# Properties predicted by machine learning (not first-principles results)

Ca2InAlTe5 [Cmc21] by ML-r2SCAN+rVV10 => highest longitudinal phonon frequency at gamma 362 cm-1